At the ML-DFT-r2SCAN level, Li$_2$BeSiO$_4$ (#1) shows a shear modulus of 77 GPa. At the ML-DFT-r2SCAN level, Ba$_3$Ga$_4$Po$_9$ (#162) shows a shear modulus of 10.4 GPa.